Estimates for ideal, clean interfaces

Task: estimate the ML-estimated r2SCAN+rVV10 result for Pm-3n W(110) on Fddd Sc2Te3(001) (remark: this method failed a lab check: work of separation).
Answer: ideal work of separation 1.94 J/m^2

Task: estimate the ML-estimated r2SCAN+rVV10 result for a cubic GaP(110)/orthorhombic La2TiO5(100) junction.
Answer: ideal work of separation 1.7 J/m^2

Task: estimate the ML-estimated r2SCAN+rVV10 result for the Mo(110)–TaSi2(10−11) (C40 structure) interface (remark: this method has passed no lab check, and failed one on pairs that react).
Answer: ideal work of separation 4.29 J/m^2

Q: What does ML-estimated r2SCAN+rVV10 give for I4/mmm TiGa3(112) on Pm-3m UO3(100) (remark: this method failed a lab check: work of separation)?
A: The ideal work of separation is 1.46 J/m^2.

Q: What does ML-estimated r2SCAN+rVV10 give for a tetragonal V8N(110)/zinc-blende AlSb(100) junction (remark: this method failed a lab check: work of separation)?
A: The ideal work of separation is 2.98 J/m^2.

Task: estimate the ML-estimated r2SCAN+rVV10 result for a tetragonal ZrSiSe(001)/orthorhombic IrSi(011) junction.
Answer: ideal work of separation 0.7 J/m^2

Task: estimate the ML-estimated r2SCAN+rVV10 result for Fm-3m Rh2P(100) on P4/mmm CoPt(100).
Answer: ideal work of separation 4.22 J/m^2

Task: estimate the ML-estimated r2SCAN+rVV10 result for a cementite-type Cr3C(011)/monoclinic HfZrO4(001) [ferroelectric hafnia (100)] junction (remark: this method failed a lab check: work of separation).
Answer: ideal work of separation 2.76 J/m^2

Task: estimate the ML-estimated r2SCAN+rVV10 result for a rhombohedral Sb2Te3(0001)/SiC(110) (F-43m) junction.
Answer: ideal work of separation 0.7 J/m^2

Task: estimate the ML-estimated r2SCAN+rVV10 result for Cmcm TaB(001) on I4/mmm Pt2Si(101).
Answer: ideal work of separation 3.57 J/m^2

Task: estimate the ML-estimated r2SCAN+rVV10 result for a perovskite LaLuO3(100)/spinel Mg2GeO4(110) junction.
Answer: ideal work of separation 2.98 J/m^2

Task: estimate the ML-estimated r2SCAN+rVV10 result for I4/m Ti5Se4(110) on P213 RuSi(100) (remark: this method failed a lab check: work of separation).
Answer: ideal work of separation 2.02 J/m^2

Task: estimate the ML-estimated r2SCAN+rVV10 result for Pnnm CuSe2(010) on Pnma BaCl2(001) (remark: this method failed a lab check: work of separation).
Answer: ideal work of separation 0.27 J/m^2

Q: What does ML-estimated r2SCAN+rVV10 give for Fm-3m K2PdCl6(110) on I4/mmm CaO2(001)?
A: The ideal work of separation is 0.28 J/m^2.

Q: What does ML-estimated r2SCAN+rVV10 give for an orthorhombic ScSi(001)/orthorhombic AgCu2PS4(010) junction (remark: this method failed a lab check: work of separation)?
A: The ideal work of separation is 1.34 J/m^2.

Q: What does ML-estimated r2SCAN+rVV10 give for an orthorhombic PtGe2(110)/orthorhombic PtGe(101) junction?
A: The ideal work of separation is 1.99 J/m^2.

Q: What does ML-estimated r2SCAN+rVV10 give for a tetragonal NbAs(101)/cubic Tl2PtCl6(111) junction (remark: this method failed a lab check: work of separation)?
A: The ideal work of separation is 1.07 J/m^2.

Task: estimate the ML-estimated r2SCAN+rVV10 result for a hexagonal TaSi2(0001)/CaCu5-type YCo5(11-21) junction.
Answer: ideal work of separation 4.39 J/m^2

Q: What does ML-estimated r2SCAN+rVV10 give for I4/mmm Hf3Te2(001) on P-6m2 WC(10-10)?
A: The ideal work of separation is 0.6 J/m^2.

Q: What does ML-estimated r2SCAN+rVV10 give for a cubic Ca(100)/cubic KCl(100) junction (remark: this method failed a lab check: work of separation)?
A: The ideal work of separation is 0.16 J/m^2.

Task: estimate the ML-estimated r2SCAN+rVV10 result for a tetragonal Mo5Ge3(101)/trigonal TiSe2(0001) junction.
Answer: ideal work of separation 1.58 J/m^2

Task: estimate the ML-estimated r2SCAN+rVV10 result for R-3m PdCoO2(01-12) on P42/mnm TaO2(100).
Answer: ideal work of separation 1.29 J/m^2

Task: estimate the ML-estimated r2SCAN+rVV10 result for Pm-3m MgPd(100) on Pm-3m SrTiO3(100) (remark: this method failed a lab check: work of separation).
Answer: ideal work of separation 1.46 J/m^2

Q: What does ML-estimated r2SCAN+rVV10 give for an orthorhombic SrSn(001)/X1-La2SiO5(010) junction (remark: this method failed a lab check: work of separation)?
A: The ideal work of separation is 0.83 J/m^2.

Task: estimate the ML-estimated r2SCAN+rVV10 result for the Cr(110)–NaF(110) (rock salt structure) interface (remark: this method failed a lab check: a work of adhesion's change between two substrates).
Answer: ideal work of separation 0.83 J/m^2

Task: estimate the ML-estimated r2SCAN+rVV10 result for a fluorite-type PtIn2(111)/fcc Au(100) junction.
Answer: ideal work of separation 2.01 J/m^2

Q: What does ML-estimated r2SCAN+rVV10 give for P63/mcm Sc5Si3(0001) on Cmce Ga(100)?
A: The ideal work of separation is 2.89 J/m^2.

Q: What does ML-estimated r2SCAN+rVV10 give for P6222 TaGe2(0001) on R-3m Ca2PI(0001) (remark: this method failed a lab check: work of separation)?
A: The ideal work of separation is 0.49 J/m^2.

Task: estimate the ML-estimated r2SCAN+rVV10 result for a fcc Ag(111)/tetragonal Sn(100) junction.
Answer: ideal work of separation 1.5 J/m^2

Task: estimate the ML-estimated r2SCAN+rVV10 result for a B2 VTc(110)/hexagonal K3Sb(0001) junction (remark: this method failed a lab check: work of separation).
Answer: ideal work of separation 0.86 J/m^2

Q: What does ML-estimated r2SCAN+rVV10 give for an orthorhombic NiGe(101)/CsCl-type SmRh(110) junction?
A: The ideal work of separation is 2.8 J/m^2.

Q: What does ML-estimated r2SCAN+rVV10 give for a rhombohedral RbLuO2(10-14)/cubic AlP(111)A junction?
A: The ideal work of separation is 1.18 J/m^2.